Does anyone have the ML-estimated thermal conductivity of Ba0.72Sr0.28F2 handy?
It's 2.91 W/(m K).

Does anyone have the ML-estimated thermal conductivity of Cr0.4Mn0.6S handy?
It's 3.80 W/(m K).

Does anyone have the ML-estimated thermal conductivity of Na2Fe3P4H4O16 handy?
It's 2.41 W/(m K).

Does anyone have the ML-estimated thermal conductivity of RuBrO handy?
It's 3.22 W/(m K).